Crystal, Theory, Remark, Work of separation [J/m2]
I4/mcm CoSn2(101) on Fm-3m SrTe(100), ML-r²SCAN+rVV10, this method failed a lab check, 0.54
cubic Li2Te(111) on top of cubic TaN(100), ML-r²SCAN+rVV10, this method failed a lab check, 0.73
α-GaGeTe(0001) on top of hexagonal CaIn2P2(10-10), ML-r²SCAN+rVV10, this method failed a lab check, 0.27
fcc Co(111) on top of cubic BAs(110), ML-r²SCAN+rVV10, this method failed a lab check, 2.63
R-3m NaErS2(0001) on C2/m Gd3BiO3(001), ML-r²SCAN+rVV10, this method failed a lab check, 0.94
B2 TiRe(100) on top of orthorhombic Au2O3(110), ML-r²SCAN+rVV10, this method failed a lab check, 6.60
monoclinic PbTi3O7(001) on top of tetragonal ScPO4(100), ML-r²SCAN+rVV10, this method failed a lab check, 1.04
Pnna BiNbO4(010) on R-3m Bi2Te2Se(0001), ML-r²SCAN+rVV10, this method failed a lab check, 0.26
"Cmcm ZrGe2(001) on I-4 BAsO4(100), fit 2", ML-r²SCAN+rVV10, this method failed a lab check, 0.96
tetragonal HfO2(001) on top of monoclinic HfSe3(101), ML-r²SCAN+rVV10, this method failed a lab check, 0.48
cubic RbGeI3(110) on top of orthorhombic MgTe2O5(001), ML-r²SCAN+rVV10, this method failed a lab check, 0.16
hexagonal Cd(10-10) on top of orthorhombic Pd3Te2(021), ML-r²SCAN+rVV10, this method failed a lab check, 1.69
R-3m CaCN2(01-12) on Fd-3m C(110), ML-r²SCAN+rVV10, this method failed a lab check, 1.17
Pnnm RuSb2(010) on P63mc AlN(11-20), ML-r²SCAN+rVV10, this method failed a lab check, 0.92
I-42d MgGeAs2(100) on P-3m1 HfS2(0001), ML-r²SCAN+rVV10, this method failed a lab check, 0.32
tetragonal V8N(100) on top of wurtzite-stannite Cu2ZnSiS4(110), ML-r²SCAN+rVV10, this method failed a lab check, 2.57
P4/mmm MnIr(110) on Pm-3m TbHg(110), ML-r²SCAN+rVV10, this method failed a lab check, 3.51
"P4/mmm NbRu(101) on R-3c LaAlO3(01-12), fit 3", ML-r²SCAN+rVV10, this method failed a lab check, 1.96
tetragonal Sn(110) on top of tetragonal KN3(100), ML-r²SCAN+rVV10, this method failed a lab check, 0.28
P-3m1 HfTe2(0001) on Fm-3m PtIn2(110), ML-r²SCAN+rVV10, this method failed a lab check, 0.50
tetragonal WSi2(110) on top of tetragonal HfO2(001), ML-r²SCAN+rVV10, this method failed a lab check, 1.45
tetragonal Zr2Ni(211) on top of tetragonal Si3Ge(210) [diamond structure (310)], ML-r²SCAN+rVV10, this method failed a lab check, 3.57
rhombohedral BaTiO3(11-20) on top of orthorhombic InI(111), ML-r²SCAN+rVV10, this method failed a lab check, 0.63
tetragonal TiAlN2(001) [rock salt (100)] on top of C-type Lu2O3(110), ML-r²SCAN+rVV10, this method failed a lab check, 1.69